Machine-learning estimates, not calculations

According to ML-predicted HSE06, the Be_Hf substitutional defect as a nearest neighbour of C substituting for Hf in m-HfO2 (remark: shallow levels aren't counted) has a 0/-2 charge-state transition energy above the VBM of 1.71 eV.